Predictions of a model fitted to DFT for possibly hypothetical materials (not simulated directly):

Calculations on Y2Rh5B4 (space group Fmmm) with ML-r²SCAN yield an unscreened plasma frequency of 3.28 eV.

With ML-r²SCAN, we obtain for Y6Se2NS3 (space group C2/m) an unscreened plasma frequency of 3.06 eV.

Calculations on La6AsTe3S2 (space group C2/m) with ML-r2SCAN+rVV10 yield an unscreened plasma frequency of 2.80 eV.

Calculations on Zr2RuZn2 (space group C2/m) with ML-r²SCAN yield an unscreened plasma frequency of 3.22 eV.

With ML-r²SCAN, we obtain for YHf3N3 (space group R-3) an unscreened plasma frequency of 2.89 eV.

Calculations on Y4GaN3 (space group P63/mmc) with ML-r²SCAN yield an unscreened plasma frequency of 3.50 eV.

With ML-r²SCAN, we obtain for HfTaFe2 (space group Fm-3m) an unscreened plasma frequency of 4.43 eV.

Calculations on La3SnN (space group P63/mmc) with ML-r2SCAN+rVV10 yield an unscreened plasma frequency of 2.97 eV.

With ML-r2SCAN+rVV10, we obtain for Sc3SnO2 (space group R3) an unscreened plasma frequency of 2.37 eV.

With ML-r²SCAN, we obtain for NiRh4Zn (space group C2/m) an unscreened plasma frequency of 4.20 eV.

With ML-r²SCAN, we obtain for Rh6CuIn3Ga2 (space group Cmmm) an unscreened plasma frequency of 4.16 eV.

With ML-r²SCAN, we obtain for La3Co4Si4 (space group R3m) an unscreened plasma frequency of 2.33 eV.